Approximate values: calculated results with some random noise added.

Approximate LDA (VASP, on a learned potential's structure, mesh ang: 32) energy of segregation per defect for a Σ3(111) Rh GB with S inserted in cavity 1: -0.5 eV.
If you need the binding energy (positive = bound) for (Y_La–O_i)[2-] formed from Y_La[0] + O_i[2-] for an Y_La-O_i pair in A-type lanthana, approximate r²SCAN gives about 0.41 eV.
With exchange and correlation described by approximate HSE, the binding energy (positive = bound) for neutral defects for a Hf_Si-V_Si pair in quartz (silica) (P3_221) (remark: Hf_Si–v_Si can rearrange into a lower defect) is 2.25 eV.
Turning to Ca migration by the interstitial mechanism in GeO2 (P42/mnm, rutile, charge +2), the approximate r²SCAN upper bound to the energy barrier for migration in three dimensions amounts to 0.60 eV.
Note on a Ba3Co electrode on hafnium oxide (remark: a learned potential made the glass; doubtful): hole barrier height with approximate r²SCAN with HSE06 band edges is about 4.40 eV.
The approximate r²SCAN data give the formation energy of a vacancy for gold-vacancy-assisted migration of gold-site rhenium in fcc gold as about 0.7 eV.
With the approximate r²SCAN+rVV10 with HSE06 band edges functional, the conduction band offset Ec(film) − Ec(substrate) for a tetragonal copper(I) sulfide (102)/rhombohedral indium monoselenide (0001) junction works out to 1.08 eV.
If you need the conduction band offset Ec(top layer) − Ec(bottom layer) for 1L-ZrSeS/1L-molybdenum ditelluride, approximate r²SCAN+rVV10 with HSE06 band edges gives about -0.86 eV.
In this work, the minimum energy found with respect to the nearest pair for charge +1 and defect–defect distance 3.75 Å for an Y_Zr-V_O pair in baddeleyite (zirconium dioxide) at the approximate r²SCAN level is about 0.36 eV.
We report the approximate r²SCAN activation energy for diffusion (Ea) for copper-vacancy-assisted migration of copper-site gold in fcc copper as about 1.97 eV.
Here the (2+/0) level's depth below the conduction band minimum for a B_Mg-B_Mg pair in rock-salt magnesium oxide is given by approximate HSE as about 3.33 eV.
Next is an O_C-O_C pair in diamond (carbon), where approximate HSE puts the (0/-) level's depth below the conduction band minimum at 1.1 eV.
The entry for substitutional Bi on Ge or Si sites at the Ge/Si0.25Ge0.75(001) interface (1.59×10¹⁴ per cm²) (remark: the alloy is an ordered stand-in) records the approximate r²SCAN E_seg (from bulk Ge) as -0.02 eV.
The approximate HSE06 with spin–orbit coupling valence band offset Ev(first layer) − Ev(second layer) for the Ga0.8125In0.1875Sb/AlSb0.8125As0.1875 heterojunction, strained to InAs (001) is 0.84 eV.
The entry for a H_i center in wurtzite aluminum nitride records the approximate r²SCAN metastable (0/-) level relative to the valence band maximum as 1.85 eV.
